Rough figures, taken from calculations and perturbed at random

| formula | symmetry | system | method | remark | result |
|---|---|---|---|---|---|
| monoclinic HfO2 | P21/c | first-neighbour pair formed by C substituting for O and W occupying one Hf site | approximate HSE06 | C_O–W_Hf can rearrange into a lower defect | distance of the +2/0 level below the conduction band 2.97 eV |
| alpha-quartz GeO2 | - | yttrium in place of one germanium atom | approximate HSE06 | Y_Ge can rearrange into a lower defect | 0/-1 level, VBM-referenced 1.88 eV |
| Si-I | - | P-on-Si substitution as a nearest neighbour of the Ge-on-Si substitution | approximate HSE06 | - | binding energy for all-neutral constituents -0.02 eV |
| Ta | Im-3m | substitutional W on the Ta sublattice diffusing with a Ta vacancy, bcc | approximate r2SCAN | - | migration barrier (in all three dimensions) 1.48 eV |
| GaN | P63mc | migration of interstitial fluorine, wurtzite, charge -1 | approximate HSE06 | - | diffusion barrier (along [0 0 1]) 2.1 eV |
| wurtzite ZnO | - | nearest-neighbor pair of lithium on the zinc site and chlorine replacing an oxygen atom | approximate HSE06 | a level of Li_Zn(0) may be missing; Li_Zn probably holds its hole too weakly here | binding energy of the neutral pair 3.35 eV |
| NiSi | - | Mo substituting Ni and migrating via a Ni vacancy, orthorhombic | approximate r2SCAN | - | migration barrier (along [0 1 0]) 2.15 eV |
| θ-Al2O3 | - | S_O–V_O complex in the 0 charge state | approximate HSE06 | At the highest saddle the closed shell isn't the lowest electronic state | activation energy for migration (along [0 1 0]) 4.31 eV |